Approximate values from a learned model for real and hypothetical materials (not simulated directly):

Formula  Symmetry  Theory  Remark  Result
Tb2Ti2O7  Fd-3m  ML-HSE  4f levels left out  predicted band gap 4.50 eV
NbMoTe4 bilayer  -  ML-r2SCAN+rVV10  this method failed a lab check  ideal work of separation 0.374 J/m2